These calculated values have been blurred a little, so none is exact

approximate HSE06 predicts that Ga on Zr's site next to N on O's site in monoclinic ZrO2 (P21/c) has an energy gain upon Ga_Zr(-1) + N_O(-1) → Ga_Zr–N_O(-2) of 0.18 eV.

approximate HSE06 gives the Au interstitial, q = -1 in SiC (P63mc) (4H) a migration barrier (within the (0 0 1) plane) of 1.77 eV.

approximate HSE06 gives H at an interstitial site adjacent to the Cl_O substitutional defect in corundum (Al2O3) an equilibrium binding energy at mid-gap of 0.2 eV.

approximate HSE06 gives Al on Hf's site next to Ba on Hf's site in monoclinic HfO2 (remark: the host may rearrange around Al_Hf–Ba_Hf(-1)) a -1/-3 level, VBM-referenced of 2.26 eV.

approximate r2SCAN predicts that O_i [0] in C (diamond-cubic) has a migration enthalpy (in all three dimensions) of 2.97 eV.